Estimated by a model fitted to DFT

Compound  Space group  Case  Theory  Remark  Result
tungstenite (WS2)  P63/mmc  Be on W's site next to C on S's site  surrogate HSE06  -  binding energy (positive if they attract) (Be_W(-1) + C_S(-1) → Be_W–C_S(-2)) 0.26 eV
low quartz (SiO2)  -  Li on Si's site next to interstitial Na  ML-estimated HSE06  shallow levels aren't counted  +2/+1 level relative to the VBM 0.22 eV